Estimates, from a fitted model

For each compound: ML-estimated band-gap energy [eV]; ML-estimated room-temperature thermal conductivity [W/(cm K)]
Sr₀.₉₆Mg₀.₀₄Ag₂SiSe₄ = 1.61, 0.0048
Ba4.3Hg0.7In4Te4S7 = 2.14, 0.0055
CaFe₂S₃ = 0.48, 0.025
BaCdGeSe4 = 2.55, 0.0080
Ga0.38In0.62As = 0.66, 0.080
Ga₀.₃Fe₀.₇F₃ = 4.01, 0.042
Ba2InLaTe5 = 1.43, 0.0056
Mg0.9Mn0.1Cr2O4 = 2.99, 0.09
LiLaSe₂ = 2.56, 0.017
LaTbS₃ = 2.19, 0.015
Nd(AgSe)3 = 1.17, 0.0049
Mn₀.₁₆Pb₁.₈₄WO₅ = 3.15, 0.011
In₂La(PO₄)₃ = 4.83, 0.031
Rb3B20 = 2.04, 0.37
PtSeS = 0.85, 0.15
YTlSeO = 1.85, 0.013
NiS1.8Se0.2 = 0.40, 0.040
As₂Ge₃ = 0.78, 0.067
Bi5N0.8Br0.2O10 = 2.89, 0.009
ScSb(PbO₃)₂ (Pm3̄m) = 2.86, 0.025
Sr3Sm2O5H2 = 3.80, 0.020
Sb₇Br₃O₉ = 2.86, 0.013
CdSO3 = 4.65, 0.019
Ca₂ZnAs₂ = 1.49, 0.021
Cs₂CdGeS₄ = 3.29, 0.0079
Sn₀.₀₈Te₀.₃₅Pb₀.₉₂Se₀.₆₅ = 0.17, 0.011
Ta₄Mn(GeTe₃)₂ = 0.22, 0.014
CdS₀.₀₄Te₀.₉₆ (F4̄3m) = 1.47, 0.031
Cu1.86Ni0.14O = 2.41, 0.036
CsSb(SBr₄)₂ = 2.36, 0.0045
ZrScAgS4 = 1.63, 0.015
Cu4Si7Se16 = 2.13, 0.018